These notes report only estimates from a machine-learned model of what the named methods would give, not calculations or measurements. Some random noise has been added.

The ML-HSE06 data give the neutral complex binding energy for the first-neighbour pair formed by Na at a site normally held by Mo and a single Te atom replacing S in monolayer MoS2 as 0.7 eV.
The ML-HSE06 data give the pair binding strength (energy by which the neutral pair lies below its separate neutral constituents) for the F_S substitutional defect next to an interstitial Ni atom in zinc-blende ZnS as about 1.10 eV.
Note on an extra Mn atom between lattice sites taken up by a single O vacancy in Sc2O3 (Ia-3): neutral-pair binding energy (positive when the pair is more stable than its separate neutral parts) with ML-HSE06 is 1.9 eV.
Going by ML-HSE06, the neutral binding energy (referenced to the two isolated neutral defects, positive if pairing is favoured) for a complex of interstitial B and the Fe interstitial at nearest-neighbour separation in bulk 2H-WSe2 should be 1.2 eV.
ML-HSE06 predicts the defect-pair binding energy for the nearest-neighbour configuration of the Hf vacancy and Ga substituting for Si in hafnon, HfSiO4 (remark: all defects neutral) to be about 0.3 eV.
The pairing energy (isolated neutral defects minus neutral pair, positive if bound) obtained with ML-HSE06 for a pair of adjacent defects in bulk 2H-WSe2 comprising Co substituting for W and Co at a site normally held by W is 0.9 eV.
The ML-HSE06 functional places the pairing energy (isolated neutral defects minus neutral pair, positive if bound) for the first-neighbour pair formed by an interstitial S atom and the Hf_i defect in GeO2 (P42/mnm) at 1.5 eV.
Note that the ML-HSE06 neutral complex binding energy for Pd on the W sublattice and an extra Cr atom between lattice sites side by side in bulk 2H-WS2 is 2.2 eV.
Q: What is the ML-HSE06 pair binding strength (energy by which the neutral pair lies below its separate neutral constituents) for the N-on-As substitution and Li at an interstitial site on neighbouring sites in BAs (F-43m)? A: 1.25 eV.
The entry for a defect pair in In2O3 (Ia-3) with H on the O sublattice next to the As-on-O substitution records the ML-HSE06 binding energy (energy released when two neutral defects form a neutral pair) as about 0.2 eV.
